Machine-learning estimates, not calculations

At the estimated r2SCAN+rVV10 level, Pm-3m Ti3AlN(110) on Fm-3m Ca(100) shows an ideal work of separation of 2.13 J m⁻².
At the estimated r2SCAN+rVV10 level, P-6m2 LiPd(10-10) on P63/mmc Zr(0001) shows an ideal work of separation of 3.99 J m⁻².
According to estimated r2SCAN+rVV10, Fm-3m CaF2(110) on F-43m ScAuSn(110) has an ideal work of separation of 0.95 J m⁻².
At the estimated r2SCAN+rVV10 level, Pm-3m ScAl3(111)/P63/mmc PdTe(10-10) shows an ideal work of separation of 1.69 J m⁻².
According to estimated r2SCAN+rVV10, Pm-3m ScAl3(100) on P-6m2 WC(11-20) has an ideal work of separation of 3.53 J m⁻².
At the estimated r2SCAN+rVV10 level, Fm-3m ScSb(100)/F-43m YNiBi(100) (remark: this method failed a lab check: work of separation) shows an ideal work of separation of 1.53 J m⁻².
According to estimated r2SCAN+rVV10, P4/nmm TmOI(001)/P-4m2 AlGaAs2(100) [zincblende (110)] has an ideal work of separation of 0.28 J m⁻².
According to estimated r2SCAN+rVV10, P63/mmc Nb2AlC(0001)/R-3m RbLuO2(10-14) (remark: this method failed a lab check: work of separation) has an ideal work of separation of 0.95 J m⁻².
At the estimated r2SCAN+rVV10 level, R-3m NaYS2(10-11) on C2/c ZrMo2O8(11-1) shows an ideal work of separation of 0.76 J m⁻².
According to estimated r2SCAN+rVV10, P42/mnm MnO2(100) on R-3m LaCuO2(11-20) has an ideal work of separation of 0.89 J m⁻².
At the estimated r2SCAN+rVV10 level, P4mm PbTiO3(210) on R-3m KSmS2(10-14) shows an ideal work of separation of 1.26 J m⁻².
At the estimated r2SCAN+rVV10 level, Cmc21 Bi2GeO5(100)/Ibam SiS2(110) shows an ideal work of separation of 0.22 J m⁻².
According to estimated r2SCAN+rVV10, P6/mmm YCu5(10-10)/P-6m2 WC(10-10) has an ideal work of separation of 3.84 J m⁻².
According to estimated r2SCAN+rVV10, the N-terminated Ti3AlN(111)–Ti(0001) interface (remark: this method has passed no lab check, and failed one on pairs that react) has an ideal work of separation of 4.52 J m⁻².
According to estimated r2SCAN+rVV10, P-3m1 NiTe2(0001)/C2/m NbTe2(20-1) has an ideal work of separation of 0.43 J m⁻².
According to estimated r2SCAN+rVV10, R-3m Sr2NI(10-14)/Immm Sr2PdO3(001) has an ideal work of separation of 0.89 J m⁻².